Estimates from a network trained on simulations for known or invented materials

Y4NiRh (space group C2/c) by ML-r²SCAN → plasma energy 2.17 eV